Machine-learning estimates, not calculations

diamond (C), interstitial oxygen beside a germanium atom occupying a carbon site by ML-estimated HSE06 -> binding energy with pair and constituents neutral 0.03 eV
zinc-blende GaAs, La on Ga's site next to a vacancy of Ga by surrogate HSE06 -> reaction energy gain for La_Ga(0) + v_Ga(-3) → La_Ga–v_Ga(-3) 0.46 eV
cubic Y2O3, fluorine atom occupying an oxygen site next to an extra, interstitial manganese atom by estimated HSE06 -> stabilization energy of the pair in F_O(+1) + Mn_i(+1) → F_O–Mn_i(+2) -0.18 eV
β-Ga2O3, P occupying one O site immediately neighbouring a single F interstitial by ML-estimated HSE06 -> fixed-charge binding energy for P_O(-1) + F_i(-1) → P_O–F_i(-2) -0.08 eV